ML estimates.

* AgRh₂Mg₃ [P4/mmm, #123]: ML-r²SCAN predicted VBM–CBM gap 0.00 eV
* Ti₃Sr₂O₈ [Pmn2₁, #31]: ML-r²SCAN ε∞ (r2SCAN) 4.95
* GaHo₃S₆ [Cmc2₁, #36]: ML-r²SCAN ε∞ (r2SCAN) 5.99
* HgGaAlO4 [Imma], neutral O vacancy, O-rich: ML-r²SCAN formation energy 2.66 eV
* Ru₁₂Th₃PtO₃₂ [C2, #5]: ML-HSE predicted VBM–CBM gap 1.27 eV
* SrCuScSe3 [P21/m], Zr on Sc's site: ML-HSE (remark: further charges may be stable) E(+1/0) - E_VBM 1.18 eV
* β-Al1.25In0.25Ga0.5O3/β-Al0.75In0.5Ga0.75O3 on β-Al1.5In0.5O3(001): an ML model of a dielectric-dependent hybrid+SOC (remark: this method failed a lab check) valence band offset ΔEv (positive if lower in β-Al₀.₇₅In₀.₅Ga₀.₇₅O₃) -0.34 eV
* SrNi₂SnGePd₂ [P6₃/mmc, #194]: ML-r²SCAN ωp 5.09 eV
* amorphous 30.7Ta₂O₅–53.6SiO₂–15.7SrO (mol%): ML-r²SCAN (remark: a learned potential made the glass) DC dielectric constant 10.3
* CaTiFeF10 [P42/mmc], Ca and F on each other's sites, charge: 0: ML-r²SCAN antisite pair formation energy (nearby sites) 2.63 eV
* C₈H₁₈BrNO₂SZn [P1̄, #2]: ML-r2SCAN+rVV10 bulk modulus B 11.7 GPa
* Be₄As₂SiTe₃ [I4̄m2, #119], temperature: 300: ML-r²SCAN isotropic average of the lattice thermal conductivity tensor at 300 K without isotopic disorder (phonon Boltzmann equation, r2SCAN meta-GGA) 80 W/(m·K)
* Y3RhCo2ZnIn2 [Amm2]: ML-r²SCAN predicted VBM–CBM gap 0.00 eV
* amorphous 62SiO₂–22.5MgO–7Al₂O₃–8.6SrO (mol%): ML-r²SCAN (remark: a learned potential made the glass) predicted bandgap with tail states 4.40 eV
* SnTl₂Sb₂S₆ [P3̄m1, #164]: ML-HSE predicted VBM–CBM gap 0.70 eV
* BiScO₄ [I4₁/amd, #141]: ML-r²SCAN valence-band hole effective mass 2.59 m_0
* TaSbO4 [Pm-3m]: ML-r2SCANh predicted VBM–CBM gap 3.05 eV
* H₂ScClO₆ [R3, #146], Ir_Sc center: ML-r2SCAN with HSE06 band edges (remark: further charges may be stable) E(+1/0) - E_VBM 2.08 eV
* BaSm2PtO5 [P4/mbm]: ML-GW (G0W0@r2SCAN) (remark: 4f levels left out) predicted VBM–CBM gap 4.12 eV
* In5P3S3 [Pmm2]: ML-r²SCAN bulk modulus B 38.9 GPa
* Ni₂Ga₅Ca₅Ge₂C (101̄) surface [Pm, #6]: ML-r²SCAN surface energy 0.92 J m-2
* Bi₄O₆S₄ [C2, #5], Fe_Bi center: ML-r2SCAN with HSE06 band edges (remark: further charges may be stable) acceptor ionization energy (0/-1) 1.07 eV
* Zr₆₈P₁₆Co₁₆ metallic glass: ML-r²SCAN (remark: a learned potential made the glass) gravimetric density 6.61 g/cm3
* 1L-WSi₂N₄ contacted by CoSi₂(111): ML-r2SCAN+rVV10 energy per unit area to separate the interface into unrelaxed slabs 0.34 J m-2